Estimated by a model fitted to DFT

ML-estimated r²SCAN+rVV10 run on Pm-3m TbHg(111) on Im-3m Mo(111) finished: separation work = 3.36 J m⁻²
ML-estimated r²SCAN+rVV10 run on PtGe₂(110)/Al(100) stack finished: separation work = 1.49 J m⁻²
ML-estimated r²SCAN+rVV10 run on Nb₃B₂(110)/In₄Te₃(010) stack (remark: this method failed a lab check: work of separation) finished: separation work = 1.82 J m⁻²
ML-estimated r²SCAN+rVV10 run on ZrPtGe(100)/monoclinic Ga₂O₃(100) stack (remark: this method failed a lab check: work of separation) finished: separation work = 2.57 J m⁻²
ML-estimated r²SCAN+rVV10 run on HfTe₃(001)/cubic NbN(100) stack finished: separation work = 1.09 J m⁻²
ML-estimated r²SCAN+rVV10 run on Sr₂Nb₅O₉(001)/FeNi₃(111) stack finished: separation work = 2 J m⁻²
ML-estimated r²SCAN+rVV10 run on AgMg(110) on MoSi-terminated Mo₃Si(001) (remark: this method has passed no lab check, and failed one on pairs that react) finished: ideal work of separation (W_sep) = 2.51 J m⁻²
ML-estimated r²SCAN+rVV10 run on Cmcm HfGe2(001) on Cmcm ZrSi2(010) finished: separation work = 2.64 J m⁻²